Surrogate-model predictions

{"compound": "monoclinic hafnium oxide", "space_group": "P2₁/c", "system": "substitutional niobium impurity at the hafnium site adjacent to a substitutional tantalum impurity at the hafnium site", "method": "surrogate HSE06", "remark": "shallow levels aren't counted", "Ec − ε(0/+) [eV]": 1.44}